Predictions of a model fitted to DFT for possibly hypothetical materials (not calculations).

crystal	symmetry	method	remark	result
interface of β-(In0.125Ga0.875)2O3 with β-(Al0.625Ga0.375)2O3, strained to β-Ga2O3 (001)	-	an ML model of a dielectric-dependent hybrid + SOC	this method failed a lab check	hole barrier from the first layer into the second 0.2 eV
monoclinic Sr2YB6 (strontium yttrium boride)	#12	ML-DFT-r2SCAN	-	shear modulus 59 GPa